1. Ti$_{8}$InNiAgRh [Cm, no. 8], $\mathrm{Vac_{Ni}}^{×}$, Ni-rich limit: ML-r²SCAN formation enthalpy 2.28 eV
2. Sr3LaTi2Mo2O12 [Pm], neutral O vacancy, O-rich: ML-r²SCAN formation enthalpy 5.52 eV
3. Ce$_{6}$BeC$_{10}$N$_{20}$ [C2/m, no. 12], $\mathrm{Vac_{N}}^{×}$, N-rich limit: ML-r²SCAN formation enthalpy 1.73 eV
4. Ag$_{2}$MgO$_{2}$ [P$\bar{3}$m1, no. 164], $\mathrm{Vac_{Mg}}^{×}$, Mg-rich limit: ML-r²SCAN formation enthalpy 7.79 eV
5. BaFe$_{2}$Ge$_{2}$ [I4/mmm, no. 139], $\mathrm{Vac_{Ba}}^{×}$, Ba-rich limit: ML-r²SCAN formation enthalpy 3.42 eV
6. LaAuGe$_{2}$ [R$\bar{3}$m, no. 166], $\mathrm{Vac_{Au}}^{×}$, Au-rich limit: ML-GGA-PBEsol formation enthalpy 0.90 eV
7. RaMg$_{2}$Pt [Cmcm, no. 63], $\mathrm{Vac_{Ra}}^{×}$, Ra-rich limit: ML-r²SCAN formation enthalpy 1.97 eV
8. NiIrO$_{3}$ [Pnma, no. 62], $\mathrm{Vac_{Ir}}^{×}$, Ir-rich limit: ML-r²SCAN formation enthalpy 1.68 eV
9. PtIn$_{6}$Ge$_{2}$O$_{9}$ [Fm$\bar{3}$m, no. 225], $\mathrm{Vac_{O}}^{×}$, O-rich limit: ML-r²SCAN formation enthalpy 3.73 eV
10. Ga3IrO7 [P-1], neutral O vacancy, O-rich: ML-r²SCAN formation enthalpy 2.68 eV
11. AlMoO$_{3}$ [Pnma, no. 62], $\mathrm{Vac_{O}}^{×}$, O-rich limit: ML-r²SCAN formation enthalpy 5.65 eV
12. RuB$_{31}$N$_{32}$ [Imm2, no. 44], $\mathrm{Vac_{N}}^{×}$, N-rich limit: ML-r²SCAN formation enthalpy 4.35 eV